# Estimates from a network trained on simulations for real and hypothetical materials (not simulated directly)

## film of TiTe₂(0001) on LaMg₂(110), coincidence cell 2
ML-r²SCAN+rVV10 results
remark: this method failed a lab check
W_sep: 1.42 J m-2

## film of TiC(100) on Ge(110), coincidence cell 2
ML-r²SCAN+rVV10 results
remark: this method failed a lab check
W_sep: 1.43 J m-2

## film of TiIr₃(100) on MgTiO₃(101̄4), coincidence cell 2
ML-r²SCAN+rVV10 results
remark: this method failed a lab check
W_sep: 1.94 J m-2

## film of TiAl(101) on Ir₂Si(010)
ML-r²SCAN+rVV10 results
remark: this method failed a lab check
W_sep: 5.04 J m-2